Machine-learning estimates, not calculations

We ran surrogate r2SCAN+rVV10 on Ag₅SbS₄(110) covered by Ag₂O₃(110) and found that its work of separation W_sep is 1.85 J/m2.